Values estimated by a neural network for real and hypothetical materials:

tetragonal O6RuTc2 (P4/mmm); ML-hybrid DFT (HSE06); estimated E_gap: 0.1 eV
triclinic GdMo2O8Rb (P-1); ML-hybrid DFT (HSE06); estimated E_gap: 5.0 eV
tetragonal Cl8In2RbTl (I-4); ML-hybrid DFT (HSE06); estimated E_gap: 4.7 eV
Cd3I4Br2 (Fdd2); ML-hybrid DFT (HSE06); estimated E_gap: 3.3 eV
B16As8P7N (I-4); an ML model of an optimally tuned hybrid with spin-orbit coupling; estimated E_gap: 1.8 eV
InLaS3 (Pnma); ML-hybrid DFT (HSE06); estimated E_gap: 1.9 eV
trigonal AsInMgSiSr (P3m1); ML-DD-RSH-CAM with spin-orbit coupling; estimated E_gap: 0.7 eV
monoclinic Ag2S3V (Cc); ML-hybrid DFT (HSE06); estimated E_gap: 1.3 eV
orthorhombic Co2Fe2S5 (Pbcm); ML-hybrid DFT (HSE06); estimated E_gap: 0.9 eV
K3Cu3CN2O9 (P1); ML-hybrid DFT (HSE06); estimated E_gap: 3.0 eV
monoclinic Al3Fe9Mo5O27 (P21/c); ML-hybrid DFT (HSE06); estimated E_gap: 1.0 eV
hexagonal Bi2Cr3HS6 (P63/mcm); ML-hybrid DFT (HSE06); estimated E_gap: 0.0 eV
trigonal Al6Pt3SiTi5 (P3221); ML-hybrid DFT (HSE06); estimated E_gap: 0.0 eV
cubic CuGd3O12Pd4 (Im-3m); ML-hybrid DFT (HSE06); estimated E_gap: 0.0 eV
tetragonal Nb3O10RbSr2 (I-4m2); ML-hybrid DFT (HSE06); estimated E_gap: 2.9 eV
orthorhombic Cl2F4H24Hf21O9 (Pnma); ML-hybrid DFT (HSE06); estimated E_gap: 0.0 eV